crystal & symmetry & case & functional & remark & result \\
\hline
glassy Ti–Co–Zr (66 at.% Ti, 21 at.% Co and 13 at.% Zr) & - & - & ML-r2SCAN & a learned potential made the glass & E_form -0.03 eV/atom \\
TaGaZn₂ & I4̄m2 & - & ML-r2SCAN & - & bulk modulus B_0 144 GPa \\
La₂Cu₃SnGe₃Rh & R3m & - & ML-HSE06 & - & predicted band-gap energy 0.00 eV \\
In₀.₈₁₂₅Al₀.₁₂₅Ga₀.₀₆₂₅As/AlSb heterostructure on a (001) InP substrate & - & - & ML-HSE06 + spin-orbit coupling & this method failed a lab check & CBM of the second layer relative to the first layer 0.87 eV \\
Be₂B₂O₅ & P1̄ & - & ML-r2SCAN, quasi-harmonic to first order & - & average linear CTE at 300 K (r2SCAN) 4.2 10⁻⁶/K \\
La in Ti at 800 K & - & - & ML-r2SCAN & - & Gibbs energy of GB segregation -0.42 eV \\
GaN/amorphous LaO₁.₀₉N₀.₂₇ interface & - & - & ML-r2SCAN with hybrid band edges & a learned potential made the glass; this method failed a lab check & CBM of the insulator relative to the semiconductor 0.78 eV \\
SrSn₃S₄ & Pm & point defect Li_Sr & ML-DD-RSH-CAM & further charges may be stable & ε(0/1-) − E_v 0.00 eV \\
Lu₂Ti₃O₇Se₂ & P2₁/m & (001) slab & ML-r2SCAN & - & ionization energy 6.55 eV \\
CaMg₂Hg₆ & P3̄m1 & - & ML-r2SCAN & - & predicted band-gap energy 0.00 eV \\
ordered Hf₀.₅Ti₁.₅S₃ & R3̄ & - & ML-r2SCAN+rVV10 & - & bulk modulus B_0 80 GPa \\
monolayer MoSe2 on W(100) & - & - & ML-r2SCAN+rVV10 with HSE06 band edges & this method failed a lab check & n-type Schottky barrier 0.77 eV \\